Estimates from a network trained on simulations for possibly hypothetical materials.

monoclinic Sr2Co2Zn3 (C2/m, No. 12) / ML-DFT-r2SCAN / imaginary part of the interband dielectric function at 1.5 eV: 21
hexagonal PdCo2 (P6_3/mmc, No. 194) / ML-DFT-r2SCAN / imaginary part of the interband dielectric function at 1.5 eV: 33